At the ML-r2SCAN with HSE06 band edges level, 6H-SiC (0001) contacted by PdCoO2 (remark: this method failed a lab check) shows an electron barrier of 1.47 eV.

At the ML-r2SCAN with HSE06 band edges level, AlSb (001) contacted by NiZn (remark: this method failed a lab check) shows an electron barrier of 0.93 eV.

According to ML-r2SCAN with HSE06 band edges, diamond (111) contacted by IrGe (remark: this method failed a lab check) has an electron barrier of 4.55 eV.

At the ML-r2SCAN with HSE06 band edges level, NiBi2 on SiGe(110) (remark: this method failed a lab check) shows an electron barrier of 0.75 eV.

According to ML-r2SCAN with HSE06 band edges, YZn on diamond(001) (remark: this method failed a lab check) has an electron barrier of 4.48 eV.

According to ML-r2SCAN with HSE06 band edges, β-Ga2O3 (001) contacted by Be (remark: this method failed a lab check) has an electron barrier of -0.22 eV.

At the ML-r2SCAN with HSE06 band edges level, c-BN (001) contacted by CoIn2 (remark: this method failed a lab check) shows an electron barrier of 3.10 eV.

According to ML-r2SCAN with HSE06 band edges, β-Ga2O3 (100) contacted by BaSi (remark: this method failed a lab check) has an electron barrier of -0.02 eV.

According to ML-r2SCAN with HSE06 band edges, Ge (110) contacted by ZrAg (remark: this method failed a lab check) has an electron barrier of 0.55 eV.

At the ML-r2SCAN with HSE06 band edges level, O-terminated diamond (100) contacted by Sc3Si5 (remark: this method failed a lab check) shows an electron barrier of 3.11 eV.

According to ML-r2SCAN with HSE06 band edges, Si (100) contacted by TaRh3, with segregated Al (remark: this method failed a lab check) has an electron barrier of 0.63 eV.

At the ML-r2SCAN with HSE06 band edges level, 3C-SiC (100) contacted by Ti5Ge3 (remark: this method failed a lab check) shows an electron barrier of 0.37 eV.

According to ML-r2SCAN with HSE06 band edges, InGaAs2 (110) contacted by V3Ir (remark: this method failed a lab check) has an electron barrier of -0.08 eV.

According to ML-r2SCAN with HSE06 band edges, Si (111) contacted by NbAl3 (remark: this method failed a lab check) has an electron barrier of 0.50 eV.

At the ML-r2SCAN with HSE06 band edges level, GaAs (110) contacted by HfSi2 (remark: this method failed a lab check) shows an electron barrier of 0.61 eV.

At the ML-r2SCAN with HSE06 band edges level, Ni2Si on In2AsP(110) (remark: this method failed a lab check) shows an electron barrier of -0.15 eV.

According to ML-r2SCAN with HSE06 band edges, SiGe (110) contacted by ScZn (remark: this method failed a lab check) has an electron barrier of 0.46 eV.

According to ML-r2SCAN with HSE06 band edges, c-BN (001) contacted by Ti2Pd (remark: this method failed a lab check) has an electron barrier of 3.02 eV.

According to ML-r2SCAN with HSE06 band edges, GaSb (100) contacted by FeB4 (remark: this method failed a lab check) has an electron barrier of 0.35 eV.

According to ML-r2SCAN with HSE06 band edges, H-terminated diamond (110) contacted by PdSn (remark: this method failed a lab check) has an electron barrier of 4.91 eV.

At the ML-r2SCAN with HSE06 band edges level, ZrGa2 on InGaAs2(110) (remark: this method failed a lab check) shows an electron barrier of -0.19 eV.

According to ML-r2SCAN with HSE06 band edges, 3C-SiC (110) contacted by La2Ni3 (remark: this method failed a lab check) has an electron barrier of 0.61 eV.

According to ML-r2SCAN with HSE06 band edges, Si (100) contacted by HfCo2, with segregated In (remark: this method failed a lab check) has an electron barrier of 0.44 eV.

According to ML-r2SCAN with HSE06 band edges, β-Ga2O3 (100) contacted by LaGe (remark: this method failed a lab check) has an electron barrier of 0.03 eV.